These calculated values have been blurred a little, so none is exact

formula	symmetry	system	method	remark	result
zinc-blende ZnSe	-	H_i defect adjacent to an empty Se lattice site	approximate HSE06	at or just beyond a band edge in HSE06	ε(+3/+1) − E_V -0.26 eV
α-Al2O3	-	F substituting for O next to Zn on the Al sublattice	approximate HSE06	-	transition level above valence band (0/-2) 7.63 eV
zinc-blende GaAs	F-43m	missing arsenic atom beside silicon at a gallium site	approximate HSE06	Si_Ga–v_As(-1) can rearrange into a lower defect; Si_Ga–v_As(-2) can rearrange into a lower defect; Si_Ga–v_As can rearrange into a lower defect; at or just beyond a band edge in HSE06	(-1/-2) level measured from the valence band maximum 0.97 eV
Hf0.5Zr0.5O2 in hafnia's polar orthorhombic form, with Hf and Zr in alternate (001) planes	-	La on Zr's site next to Y on Zr's site	approximate HSE06	-	energy of the 0/-2 transition above the valence band top 1.27 eV